| formula | space group | functional | remark | predicted VBM–CBM gap [eV] |
|---|---|---|---|---|
| H27C30IN4O9 | P-1 | ML-DFT-HSE06 | - | 2.9 |
| SrAl2In2SeS6 | Pmmn | ML-DFT-HSE06 | - | 2.8 |
| HfO6Sb2Tl2 | Cmcm | ML-DFT-HSE06 | - | 2.2 |
| Ba11S23Ti5 | P-1 | ML-DFT-HSE06 | - | 2.0 |
| Mg3O6Y2 | R-3c | ML-DFT-HSE06 | - | 5.6 |
| GaNi3Sc4 | R-3m | ML-DFT-HSE06 | - | 0.0 |
| N2NiPd8 | C2/m | ML-DFT-HSE06 | - | 0.0 |
| Sr4Cu2O7 | C2/m | ML-DFT-HSE06 | - | 1.9 |
| CuPdP | P63/mmc | ML-DFT-HSE06 | - | 0.0 |
| MnO12P3SrTi | Cc | ML-DFT-HSE06 | - | 2.6 |
| NaSbSeS | Cc | ML-DFT-HSE06 | - | 1.4 |
| Tl2FeMnF6 | Fm-3m | ML-DFT-HSE06 | - | 3.4 |
| InMg4O16Sc7 | R-3m | ML-DFT-HSE06 | - | 5.5 |
| TiNbSi3SbO13 | Pc | ML-HSEsol | - | 4.7 |
| Sn2Se3 | Cc | ML-DFT-HSE06 | - | 1.2 |
| Co2CuLi2O13Se4 | P2_1 | ML-DFT-HSE06 | - | 3.5 |
| As2AtGa2Si2Te | P3m1 | ML-DFT-HSE06 | - | 0.7 |
| SrNiO2 | Pmmn | ML-PBE0 | - | 4.0 |
| TbScS3 | Pnma | ML-HSE06+D3 | 4f levels left out | 2.6 |
| HfP2O7 | Pnnm | ML-DFT-HSE06 | - | 6.9 |
| rubidium carbodiimide (Rb2CN2) | Immm | ML-DFT-HSE06 | - | 3.8 |
| HNpS | P-6m2 | ML-G0W0 with spin-orbit coupling | - | 0.9 |
| AsBrCa2 | C2 | ML-DFT-HSE06 | - | 2.3 |
| AuRhO2 | P63/mmc | ML-DFT-HSE06 | - | 1.8 |